Estimates from a network trained on simulations for known or invented materials (not simulated directly):

Cu2Pd3O8 (C2/m)
functional: ML-r²SCAN
largest gap in the vibrational density of states (VDOS): 20 1/cm

Ba2SrMg3Se6 (Immm)
functional: ML-r²SCAN+rVV10
largest gap in the vibrational density of states (VDOS): 17 1/cm

Ag2GaCrO4 (P-3m1)
functional: ML-r²SCAN+U
largest gap in the vibrational density of states (VDOS): 4 1/cm

ScHoO4 (P2_1/c)
functional: ML-r²SCAN
largest gap in the vibrational density of states (VDOS): 184 1/cm

V3AlS2 (P63/mmc)
functional: ML-r²SCAN
largest gap in the vibrational density of states (VDOS): 16 1/cm

Ac4Te3S3 (R3m)
functional: ML-r²SCAN+rVV10
largest gap in the vibrational density of states (VDOS): 25 1/cm

ScGeSbO6 (P4_2nm)
functional: ML-r²SCAN
largest gap in the vibrational density of states (VDOS): 14 1/cm

Ag2Bi2Al2Se3Cl8 (P-62c)
functional: ML-r²SCAN+rVV10
largest gap in the vibrational density of states (VDOS): 123 1/cm

Li2HgGeTe4 (Pna2_1)
functional: ML-r²SCAN
largest gap in the vibrational density of states (VDOS): 76 1/cm

Ag3Ga2YSe6 (P4/m)
functional: ML-r²SCAN
largest gap in the vibrational density of states (VDOS): 12 1/cm

Zr4Mn2V (R32)
functional: ML-r²SCAN
largest gap in the vibrational density of states (VDOS): 2 1/cm

CaEr3FeP4C7 (Immm)
functional: ML-r²SCAN
largest gap in the vibrational density of states (VDOS): 420 1/cm

PdSeSnO6 (P4_2nm)
functional: ML-r²SCAN
largest gap in the vibrational density of states (VDOS): 49 1/cm

KNiI3 (P63/mmc)
functional: ML-r²SCAN+U+rVV10
largest gap in the vibrational density of states (VDOS): 8 1/cm

SrMg3(CO3)4 (R32)
functional: ML-r²SCAN+U
largest gap in the vibrational density of states (VDOS): 277 1/cm

NiAu2F8 (P4/mcc)
functional: ML-r²SCAN
largest gap in the vibrational density of states (VDOS): 151 1/cm

Nd4Ge3S12 (R3c)
functional: ML-r²SCAN
largest gap in the vibrational density of states (VDOS): 54 1/cm

Rb3Ti8O8N4 (P-3m1)
functional: ML-r²SCAN
largest gap in the vibrational density of states (VDOS): 33 1/cm

Fe2N (P4/nmm)
functional: ML-r²SCAN
largest gap in the vibrational density of states (VDOS): 143 1/cm

C10H12SrN4O4 (P-1)
functional: ML-r²SCAN+rVV10
largest gap in the vibrational density of states (VDOS): 1329 1/cm

V2Cr3MoO10 (P-4m2)
functional: ML-r²SCAN+U
largest gap in the vibrational density of states (VDOS): 6 1/cm

Y2Se2S (R3m)
functional: ML-r²SCAN+rVV10
largest gap in the vibrational density of states (VDOS): 9 1/cm

CaMgO2 (Cmcm)
functional: ML-r²SCAN
largest gap in the vibrational density of states (VDOS): 0 1/cm

Dy2CuGa2O7 (Pnnm)
functional: ML-r²SCAN
largest gap in the vibrational density of states (VDOS): 7 1/cm

NdBr2Cl (Pm)
functional: ML-r²SCAN+rVV10
largest gap in the vibrational density of states (VDOS): 4 1/cm

CdSbF5 (P2_1/c)
functional: ML-r²SCAN
largest gap in the vibrational density of states (VDOS): 9 1/cm

Rb2Pt3Se4 (Fmmm)
functional: ML-r²SCAN+rVV10
largest gap in the vibrational density of states (VDOS): 26 1/cm

Tl2WBr6 (P4/mmm)
functional: ML-r²SCAN+U+rVV10
largest gap in the vibrational density of states (VDOS): 25 1/cm

Sm2Te4O11 (C2/c)
functional: ML-r²SCAN
largest gap in the vibrational density of states (VDOS): 70 1/cm

Sr6CuSb2O12 (C2/m)
functional: ML-r²SCAN
largest gap in the vibrational density of states (VDOS): 15 1/cm

Sr4ZrGe2S8 (R-3)
functional: ML-r²SCAN+rVV10
largest gap in the vibrational density of states (VDOS): 12 1/cm

PdGeSnO6 (P4_2nm)
functional: ML-r²SCAN
largest gap in the vibrational density of states (VDOS): 75 1/cm